Calculated results with some random noise added

orthorhombic hafnium oxide [Pca2_1, #29], N atom occupying an O lattice site adjacent to a Sc atom occupying a Hf lattice site / approximate HSE06 hybrid DFT (remark: the host may rearrange around N_O–Sc_Hf(+4); N_O–Sc_Hf(+4) may not be converged; the host may rearrange around N_O(+5); N_O(+5) may not be converged) / binding energy of the complex ((N(O)-Sc(Hf)) (q = +4) formed from N(O) (q = +5) + Sc(Hf) (q = -1), > 0 is attractive): 1.5 eV
diamond cubic silicon, substitutional Sb adjacent to a Si self-interstitial / approximate HSE06 hybrid DFT / binding energy of the complex ((Sb(Si)-Si(i)) (q = 0) formed from Sb(Si) (q = +1) + Si(i) (q = -1), > 0 is attractive): 0.3 eV
wurtzite GaN [P63mc], Mn on Ga's site next to Sc on Ga's site / approximate HSE06 hybrid DFT / binding energy of the complex (neutral defects, > 0 is attractive): -0.26 eV
β-gallium oxide, Ca atom occupying a Ga lattice site adjacent to a Ti atom occupying a Ga lattice site / approximate HSE06 hybrid DFT / binding energy of the complex ((Ca(Ga)-Ti(Ga)) (q = 0) formed from Ca(Ga) (q = -1) + Ti(Ga) (q = +1), > 0 is attractive): 0.86 eV
zincite (zinc oxide), Cl atom occupying an O lattice site adjacent to a Cu atom occupying a Zn lattice site / approximate HSE06 hybrid DFT / binding energy of the complex ((Cl(O)-Cu(Zn)) (q = 0) formed from Cl(O) (q = +1) + Cu(Zn) (q = 0) + e⁻, > 0 is attractive): 0.49 eV
monoclinic IGZO [P2/m, #10], Hf atom occupying an In lattice site adjacent to a H interstitial, compositionally ordered alloy / approximate HSE06 hybrid DFT / binding energy of the complex (EF at midgap, > 0 is attractive): 0.02 eV
4H-silicon carbide, Cl atom occupying a C lattice site adjacent to a H interstitial / approximate HSE06 hybrid DFT / binding energy of the complex ((Cl(C)-H(i)) (q = -1) formed from Cl(C) (q = 0) + H(i) (q = -1), > 0 is attractive): 1.03 eV
α-Al2O3 [R-3c], Ga on Al's site next to a vacancy of Al / approximate HSE06 hybrid DFT (remark: Ga_Al–v_Al can rearrange into a lower defect; v_Al can rearrange into a lower defect) / binding energy of the complex ((Ga(Al)-V(Al)) (q = -1) formed from Ga(Al) (q = 0) + V(Al) (q = -1), > 0 is attractive): 0.12 eV
monoclinic HZO [Pc, #7], Mg atom occupying a Hf lattice site adjacent to a Si atom occupying a Hf lattice site, compositionally ordered alloy / approximate HSE06 hybrid DFT (remark: the host may rearrange around Mg_Hf–Si_Hf(0); the host may rearrange around Mg_Hf(0)) / binding energy of the complex (neutral defects, > 0 is attractive): 0.95 eV